Neural-network predictions for materials that may not exist

Formula  Space group  Functional  Refractive-index anisotropy at 589 nm
monoclinic O12 Ra4 U3 Zn1  No. 12  ML-r2SCAN+U shifted to the HSE06 gap  0.042